Machine-learning estimates, not calculations

Crystal  Method  Remark  Work of separation [J/m²]
Pm-3m ZrIr3(111) covered by P63/mmc Zr3Al3C5(0001)  ML-r2SCAN+rVV10  -  4.2
Fm-3m LaBi(100) covered by Pm-3m ZrRu(100)  ML-r2SCAN+rVV10  -  3
Sn-terminated CaSnO3(010)–Mo(110) interface  ML-r2SCAN+rVV10  this method failed a lab check: a work of adhesion's change between two substrates  3.1
P2/c Lu2WO6(100) covered by P63mc AlN(10-10)  ML-r2SCAN+rVV10  -  1.8
Na2O(111)–Cd(0001) interface  ML-r2SCAN+rVV10  this method failed a lab check: a work of adhesion's change between two substrates  0.5
NaCl(001)–Mo(110) interface  ML-r2SCAN+rVV10  this method failed a lab check: a work of adhesion's change between two substrates  0.5
I4/mcm Ta2Ni(101) covered by Fm-3m TaN(100)  ML-r2SCAN+rVV10  -  4.2
P-3m1 Sm2O2S(0001) covered by R-3m SrZrN2(10-14)  ML-r2SCAN+rVV10  -  1.1
Al-terminated Nb2AlC(0001)–Ce(001) interface  ML-r2SCAN+rVV10  this method has passed no lab check, and failed one on pairs that react  2.7
I41md NbAs(101) on P-3m1 CaZn2P2(0001)  ML-r2SCAN+rVV10  this method failed a lab check: work of separation  1.2
P6/mmm HfB2(0001) covered by P6/mmm YSi2(11-20)  ML-r2SCAN+rVV10  -  3.5
Fm-3m La(100) covered by Fm-3m Yb(100)  ML-r2SCAN+rVV10  -  1.6
I4/mcm CoSn2(101) on Pnma Nb2C(100)  ML-r2SCAN+rVV10  -  2.9
Fm-3m Ir(110) on P-6m2 MoC(11-20)  ML-r2SCAN+rVV10  -  5.5
Fm-3m YSe(100) on Pbam Ru5Si3(100)  ML-r2SCAN+rVV10  -  2.5
Fm-3m Rb2PtCl6(111) covered by P42/mnm Ti2N(110)  ML-r2SCAN+rVV10  this method failed a lab check: work of separation  2.2